Estimates from a network trained on simulations for possibly hypothetical materials (not first-principles results)

ordered ZnSiSb₀.₅As₁.₅ (C2, #5), La at the Zn position
functional: ML-DD-RSH-CAM
remark: further charges may be stable
(0/−1) charge transition level above the VBM: 1.37 eV

FeSi₂ (iron disilicide) (Cmce, #64), N at the Si position
functional: ML-r2SCAN with HSE06 band edges
remark: further charges may be stable
(0/−1) charge transition level above the VBM: 0.83 eV

ZnSe (zinc selenide) (P4₂/mnm, #136), Li at the Zn position
functional: ML-DD-RSH-CAM
remark: further charges may be stable
(0/−1) charge transition level above the VBM: 0.37 eV

Mg₃Al₂Si₃O₁₂ garnet, Pt at the Si position
functional: ML-HSE06
remark: further charges may be stable
(0/−1) charge transition level above the VBM: 4.56 eV

ordered Hg₀.₅Cd₀.₅Se₀.₅S₀.₅ (R3m, #160), In at the Cd position
functional: ML-HSE06
remark: further charges may be stable
(0/−1) charge transition level above the VBM: 1.02 eV

SbSiTe₃ (R3̄, #148), N at the Te position
functional: ML-HSE06
remark: further charges may be stable
(0/−1) charge transition level above the VBM: 0.00 eV

LaAgP₄O₁₂ (P2₁/c, #14), missing Ag atom
functional: ML-r2SCAN with HSE06 band edges
remark: further charges may be stable
(0/−1) charge transition level above the VBM: 1.71 eV

ordered In₁.₅Ga₀.₅O₃ (R3̄, #148), F at the O position
functional: ML-r2SCAN with HSE06 band edges
remark: further charges may be stable
(0/−1) charge transition level above the VBM: 3.43 eV